Formula, Symmetry, System, Functional, Remark, Result
BiNbO4 (010) with a K2HgO2 (110) overlayer, -, -, ML-r²SCAN+rVV10 with HSE06 band edges, -, valence-band offset (K2HgO2 minus BiNbO4) 0.31 eV
RuSi4P4, P1, "arsenic incorporated on the phosphorus sublattice, in the growth limit that most favours this defect", ML-r²SCAN with HSE06 band edges, further charges may be stable, defect formation energy with E_F halfway between the VBM and CBM 0.10 eV
a-B28.1Al18.7O19.1N34, -, -, ML-r²SCAN, a learned potential made the glass, static relative permittivity ε_r 7.37
Ti4PtB3 (titanium platinum boride), P63/mmc, (0001) face, ML-r²SCAN, -, r2SCAN-calculated adsorption energy E_ads for OOH 1.56 eV
Sr3P2O6, R-3m, -, ML-r²SCAN, -, E_form -2.75 eV/atom
Sr-Y-Mg compound SrY3Mg4, Pmmm, -, ML-r²SCAN, -, bulk modulus 36.2 GPa
La3ScTi2Ni2O12, Cmcm, -, ML-r²SCAN+U, -, bulk modulus 180 GPa
"Ge0.5625Si0.4375/GaP0.1875As0.8125 heterojunction, coherently strained to (110)-oriented GaAs", -, -, ML-HSE06 + spin-orbit coupling, this method failed a lab check, valence-band offset (Si0.4375Ge0.5625 minus GaAs0.8125P0.1875) 0.34 eV
"PtTe (0001)/CaCd2Sb2 (01-11) interface, lattice match 4", -, -, ML-r²SCAN+rVV10, this method failed a lab check, ideal work of separation 0.52 J/m^2
"Ga0.6875In0.3125As/Al0.125Ga0.875As0.9375P0.0625 heterojunction, coherently strained to (001)-oriented InP", -, -, ML-HSE06 + spin-orbit coupling, this method failed a lab check, conduction-band offset (Al0.125Ga0.875As0.9375P0.0625 minus In0.3125Ga0.6875As) 0.32 eV
SrPr21Tm7PoO45, C2/c, "neutral O vacancy, O-rich", ML-r²SCAN, -, formation energy 4.45 eV
Cr3Ga on In2AsP(110), -, -, ML-r²SCAN with HSE06 band edges, this method failed a lab check, Schottky barrier to the conduction band -0.13 eV
KTl2BiBr6, R3, -, ML-HSE, -, estimated band gap 3.91 eV
Co3Cr3Sb2O16, P1, -, ML-r²SCAN+U and HSE06, -, high-frequency dielectric constant 6.18
C11H11Ag3S, P21, -, ML-r²SCAN+rVV10, -, effective mass of holes 2.85 mₑ
AlNbO4, I41/amd, -, ML-r²SCAN+rVV10, -, G 95 GPa